# Output of a DFT surrogate for real and hypothetical materials

When Re$_\text{i}$ diffusion in MoReOsC (P3m1, #156) (path: the easiest) is calculated with ML-r2SCAN on a learned potential's paths, the migration barrier is 0.8 eV.
When Rh vacancy migration in TaRh$_2$ (P6$_3$/mmc, #194) (path: the easiest) is calculated with ML-r2SCAN on a learned potential's paths, the migration barrier is 1.3 eV.
When K vacancy migration in KMn$_3$FeO$_8$ (Cm, #8) (ion charge: 1, path: the easiest) is calculated with ML-HSE06 on a learned potential's paths, the migration barrier is 0.9 eV.
When O vacancy migration in Y$_3$GaO$_6$ (Ia-3, #206) (ion charge: -2, path: the easiest) is calculated with ML-r2SCAN on a learned potential's paths, the migration barrier is 0.8 eV.
When Ge$_\text{i}$ diffusion in S$_2$Ge (Fm-3m, #225) (path: the easiest) is calculated with ML-HSE06 on a learned potential's paths, the migration barrier is 0.8 eV.
We ran ML-HSE06 on a learned potential's paths on Si vacancy migration in SiP$_2$ (C2/c, #15) (ion charge: 2, path: the easiest) and found that its migration barrier is 1.1 eV.
We ran ML-r2SCAN on a learned potential's paths on Rh vacancy migration in Rh$_2$AlSb (I4/mmm, #139) (path: the easiest) and found that its migration barrier is 2.0 eV.
We ran ML-r2SCAN+U on a learned potential's paths on Ag$_\text{i}$ diffusion in AgPtPaO$_4$ (Imma, #74) (ion charge: 1, path: the easiest) and found that its migration barrier is 0.2 eV.